Rough figures, taken from calculations and perturbed at random

The oxygen–germanium complex (Oᵢ–Ge_Si) in 4H-carborundum was studied in approximate HSE06, where its charge-state transition level (0/2-) under the CBM equals 0.54 eV.

The oxygen–yttrium complex (Oᵢ–Y_Al) in α-aluminum(III) oxide was studied in approximate HSE06, where its pair binding energy for neutral defects (positive = bound) equals 0.34 eV.

V_O-mediated S_O diffusion in β-gallium sesquioxide [#12] (charge state 0) was studied in approximate HSE06, where its [0 1 0] migration barrier equals 3.61 eV.

Within approximate r²SCAN, migration of the platinum interstitial in diamond-cubic carbon [#227] (charge state 0) is found to have a barrier to long-range migration in three dimensions of 4.82 eV.

The germanium–gallium complex (Ge_Zr–Ga_Zr) in monoclinic zirconium(IV) oxide [#14] was studied in approximate HSE06, where its charge-state transition level (-/3-) referenced to the VBM equals 3.79 eV.

Within approximate HSE06, the hafnium–boron complex (Hf_Al–B_Al) in aluminium nitride (AlN) is found to have a pair binding energy for Fermi level at the conduction band minimum (positive = bound) of 0.86 eV.

The vacancy–fluorine complex (V_Hf–F_O) in monoclinic hafnium(IV) oxide [#14] was studied in approximate HSE06 (remark: v_Hf(-4) may not be converged), where its pair binding energy for Fermi level in the middle of the gap (positive = bound) equals 2.05 eV.

The vacancy–strontium complex (V_O–Sr_La) in rhombohedral lanthanum aluminium oxide [#167] was studied in approximate HSE06, where its charge-state transition level (0/-) referenced to the VBM equals 4.26 eV.

Vanadium migration by the interstitial mechanism in InP [F-43m] (zinc-blende, charge +3, unpaired electrons: 2) was studied in approximate r²SCAN (remark: The program warned of excitonic_instability at the lowest form or on the highest hop, so an electronic state may not be the lowest), where its barrier to long-range migration in three dimensions equals 1.21 eV.

Within approximate HSE06, Zr on Sc's site next to a vacancy of O in cubic Sc2O3 [Ia-3] is found to have a charge-state transition level (+/0) referenced to the VBM of 4.47 eV.

Within approximate HSE06, the vacancy–oxygen complex (V_As–O_As) in aluminium arsenide (AlAs) (remark: the host may rearrange around O_As–v_As(0); the host may rearrange around O_As–v_As(-1); O_As–v_As can rearrange into a lower defect) is found to have a charge-state transition level (0/-) referenced to the VBM of 1.27 eV.

The tungsten–lanthanum complex (W_Hf–La_Zr) in hafnium zirconate (HfZrO₄) [#7] (an ordered alloy) was studied in approximate HSE06 (remark: some electrons of La_Zr–W_Hf(-5) may be the host's own; La_Zr–W_Hf(-5) may not be converged; La_Zr–W_Hf(-7) may not be converged; some electrons of La_Zr–W_Hf(-7) may be the host's own; the host may rearrange around La_Zr–W_Hf(-7)), where its charge-state transition level (5-/7-) referenced to the VBM equals 5.95 eV.

Within approximate HSE06, F on O's site next to a vacancy of Ti in anatase TiO2 [I41/amd] (remark: the host may rearrange around F_O–v_Ti(+2); the host may rearrange around v_Ti(0)) is found to have a pair binding energy for (F_O-V_Ti)•• formed from F_O• + V_Ti× + h⁺ (positive = bound) of 0.53 eV.

The tin–silver complex (Sn_Zn–Ag_Zn) in zinc monoxide (ZnO) was studied in approximate HSE06 (remark: at or just beyond a band edge in HSE06), where its charge-state transition level (+/0) referenced to the VBM equals 2.13 eV.

Within approximate HSE06, C on Ga's site next to interstitial H in wurtzite GaN [P63mc] is found to have a pair binding energy for neutral defects (positive = bound) of 3.88 eV.

Migration of the potassium interstitial in β-trisilicon tetranitride [#176] (charge state +1) was studied in approximate r²SCAN, where its [0 0 1] migration barrier equals 0.1 eV.

Within approximate HSE06, Ru migration by the interstitial mechanism in ZrSiO4 [I41/amd] (zircon-type, charge +1, unpaired electrons: 1) (remark: If the spin changes on the way, to 3 unpaired electrons, the barrier in r2SCAN could be as low as 1.00 eV; If the spin changes on the way, to 3 unpaired electrons, the barrier in HSE06 could be as low as 1.02 eV) is found to have an E_m (along [0 0 1] and possibly other directions) of 1.53 eV.

The silicon–aluminum complex (Si_Ge–Al_Ge) in rutile germanium(IV) oxide was studied in approximate HSE06, where its pair binding energy for (Al_Ge-Si_Ge)′ formed from Al_Ge′ + Si_Ge× (positive = bound) equals 0.3 eV.

Within approximate HSE06, a phosphorus-for-tellurium substitution (P_Te) in cadmium(II) telluride (CdTe) (remark: the host may rearrange around P_Te(+1)) is found to have a charge-state transition level (+/-) referenced to the VBM of -0.17 eV.

The vacancy–fluorine complex (V_O–F_O) in α-quartz silicon(IV) oxide was studied in approximate HSE06 (remark: F_O–v_O(+3) may not be converged), where its pair binding energy for Fermi level at the valence band maximum (positive = bound) equals -1.17 eV.

Be migration by the vacancy mechanism in GaAs [F-43m] (zinc-blende, on Ga's site, paired with a vacancy of Ga, charge -4) was studied in approximate r²SCAN (remark: The guest and the vacancy have formal charges of one sign, so they may repel, and be kept together only by the definition), where its barrier to long-range migration in three dimensions equals 2.19 eV.

The gallium–boron complex (Ga_Mg–B_Mg) in magnesium monoxide (MgO) was studied in approximate HSE06, where its pair binding energy for neutral defects (positive = bound) equals 1.61 eV.

The vacancy–nitrogen complex (V_Se–N_Se) in 2H-tungsten(IV) selenide was studied in approximate HSE06, where its pair binding energy for neutral defects (positive = bound) equals 0.69 eV.

A sulfur–molybdenum divacancy (V_S–V_Mo) in 2H-moly disulfide [#194] was studied in approximate HSE06 (remark: v_Mo–v_S(-3) may not be converged), where its charge-state transition level (2-/3-) referenced to the VBM equals 1.79 eV.

Within approximate r²SCAN, migration of the oxygen interstitial in gallium monophosphide (GaP) (charge state 0) is found to have a barrier to long-range migration in three dimensions of 2.31 eV.

Migration of the titanium interstitial in elemental silicon (Si) (charge state 0, unpaired electrons: 2) was studied in approximate r²SCAN, where its barrier to long-range migration in three dimensions equals 1.82 eV.

The zirconium–molybdenum complex (Zr_In–Mo_In) in cubic diindium trioxide was studied in approximate HSE06, where its charge-state transition level (4+/3+) referenced to the VBM equals 1.46 eV.

The hydrogen–tin complex (Hᵢ–Sn_Ge) in germanium (Ge) was studied in approximate HSE06, where its charge-state transition level (+/-) referenced to the VBM equals 0.11 eV.

A zinc divacancy (V_Zn–V_Zn) in indium gallium zinc oxide (InGaZnO₄) [#10] (an ordered alloy) was studied in approximate HSE06 (remark: v_Zn–v_Zn(0) can rearrange into a lower defect; v_Zn–v_Zn can rearrange into a lower defect; the host may rearrange around v_Zn(+1); a lower state of v_Zn(+1) may be missing), where its pair binding energy for Fermi level at the valence band maximum (positive = bound) equals -0.35 eV.